Crystal & Theory & Remark & Work of adhesion W$_{ad}$ for rigid separation [J m⁻²] \\
\hline
Au$_3$Ru/a-Al$_2$O$_3$, with 7 interfacial O atoms per nm² & ML-r²SCAN & a learned potential made the glass & 2.05 \\
crystalline VMo/a-ZrO$_2$ & ML-r²SCAN & a learned potential made the glass & 3.18 \\
Sn$_3$Si/a-ZrO$_2$ & ML-r²SCAN & a learned potential made the glass & 0.84 \\
BiNi on amorphous Al2O3 with 4.5 O/nm² between them & ML-r²SCAN & a learned potential made the glass & 1.47 \\
Os$_3$Mo/a-Al$_2$O$_3$ & ML-r²SCAN & a learned potential made the glass & 2.03 \\
crystalline ZrN/a-SiO$_2$ & ML-r²SCAN & a learned potential made the glass & 1.42 \\
crystalline Mo$_3$Ti/a-Al$_2$O$_3$ & ML-r²SCAN & a learned potential made the glass & 2.72 \\
crystalline Ta$_3$YN$_4$/a-SiO$_2$ & ML-r²SCAN & a learned potential made the glass & 1.11 \\
crystalline TiLuN$_2$/a-HfO$_2$ & ML-r²SCAN & a learned potential made the glass & 2.24 \\
Ti$_3$Cu/a-ZrO$_2$ & ML-r²SCAN & a learned potential made the glass & 4.22 \\
Ti$_3$Pd/a-HfO$_2$ & ML-r²SCAN & a learned potential made the glass & 3.66 \\
MoTi on amorphous HfSiO4 & ML-r²SCAN & a learned potential made the glass & 2.59 \\
crystalline Ti3NbN4 on amorphous HfSiO4 & ML-r²SCAN & a learned potential made the glass & 1.00 \\
crystalline MoNbN2 on amorphous ZrO2 with 2 O/nm² between them & ML-r²SCAN & a learned potential made the glass & 3.71 \\
crystalline W$_3$AlN$_4$/a-HfO$_2$ & ML-r²SCAN & a learned potential made the glass & 2.11 \\
AgSc on amorphous ZrO2 & ML-r²SCAN & a learned potential made the glass & 3.80 \\
crystalline Zr3PdC4 on amorphous Al2O3 with 2 O/nm² between them & ML-r²SCAN & a learned potential made the glass & 2.98 \\
Re$_3$Mn/a-HfO$_2$ & ML-r²SCAN & a learned potential made the glass & 2.85 \\
crystalline W3Al on amorphous Al2O3 with 7 O/nm² between them & ML-r²SCAN & a learned potential made the glass & 1.85 \\
Sr$_3$Ru/a-Al$_2$O$_3$ & ML-r²SCAN & a learned potential made the glass & 2.28 \\
largely disordered Hf$_3$Pd/a-Al$_2$O$_3$ & ML-r²SCAN & a learned potential made the glass & 4.07 \\
TiSb/a-Al$_2$O$_3$ & ML-r²SCAN & a learned potential made the glass & 0.76 \\
Mg$_3$Ni/a-HfO$_2$ & ML-r²SCAN & a learned potential made the glass & 1.81 \\
BePt/a-HfO$_2$ & ML-r²SCAN & a learned potential made the glass & 2.73 \\